Machine-learning estimates (not first-principles results)

compound	symmetry	functional	bulk modulus [GPa]
Mg2O6WZn	P-1, no. 2	ML-r²SCAN	140
Cu2MgS3SeSn	Cm, no. 8	ML-r²SCAN	69
In3Ga6Te3P7	Pc	ML-r²SCAN+rVV10	65
AsPt3Tl	P-3m1, no. 164	ML-r²SCAN	133
Ga3InN4	Pmn21, no. 31	ML-r²SCAN	180
Cl6LuSc	R-3, no. 148	ML-r²SCAN	11
Bi5Pd3Sr2	Ibam, no. 72	ML-r²SCAN+rVV10	65
Ca2CrHfO6	P21/c	ML-r²SCAN+U	185